Within ML-r2SCAN meta-GGA, SrRuPtSn2 in P4/nmm is found to have a lowest plasmon frequency of 13 eV.